Estimates for ideal, clean interfaces

- inverse perovskite Ti3AlN(110)/B2 TbZn(110): ML-estimated r2SCAN+rVV10 work of separation (WoS) 3.1 J m-2
- face-centered cubic Rh(111)/bcc Cr(100): ML-estimated r2SCAN+rVV10 work of separation (WoS) 4.8 J m-2
- trigonal Ta2C(01-11)/cubic Ir(111): ML-estimated r2SCAN+rVV10 work of separation (WoS) 5 J m-2
- Sr(001) on Si-ended La2SiO5(010) (X1 oxyorthosilicate structure): ML-estimated r2SCAN+rVV10 (remark: this method failed a lab check: a work of adhesion's change between two substrates) interfacial cleavage energy 0.8 J m-2
- cubic PrH2(110)/hexagonal YSi2(10-11): ML-estimated r2SCAN+rVV10 work of separation (WoS) 1.5 J m-2
- tetragonal Zr5Te4(100)/orthorhombic Ni3B(011): ML-estimated r2SCAN+rVV10 work of separation (WoS) 2.5 J m-2
- palmierite-type Ba3V2O8(01-15)/α-Li2O(111): ML-estimated r2SCAN+rVV10 work of separation (WoS) 0.6 J m-2
- tetragonal MoSi2(110)/rhombohedral As(0001): ML-estimated r2SCAN+rVV10 work of separation (WoS) 1.2 J m-2
- Pm-3m NiAl(110) on Cmcm BaCu4S3(010): ML-estimated r2SCAN+rVV10 (remark: this method failed a lab check: work of separation) work of separation (WoS) 0.6 J m-2
- Cmcm TaB(111) on Cmcm HfSi2(010): ML-estimated r2SCAN+rVV10 work of separation (WoS) 4.5 J m-2
- Al(001) on CeO2(111) (fluorite structure): ML-estimated r2SCAN+rVV10 (remark: this method failed a lab check: a work of adhesion's change between two substrates) interfacial cleavage energy 1.8 J m-2
- cubic FeRh(110)/FeB-type TiB(001): ML-estimated r2SCAN+rVV10 work of separation (WoS) 4.5 J m-2
- cubic BaO(100)/cubic CsH(100): ML-estimated r2SCAN+rVV10 work of separation (WoS) 0.3 J m-2
- tetragonal Ta5Ge3(110)/rutile-type IrO2(100): ML-estimated r2SCAN+rVV10 work of separation (WoS) 5 J m-2
- RuAl(110) coating on Al-terminated 211 MAX-structured Ta2AlC(0001): ML-estimated r2SCAN+rVV10 (remark: this method has passed no lab check, and failed one on pairs that react) interfacial cleavage energy 4.2 J m-2
- R-3 CaSnO3(01-12) on P63/mmc K3Bi(10-10): ML-estimated r2SCAN+rVV10 work of separation (WoS) 0.6 J m-2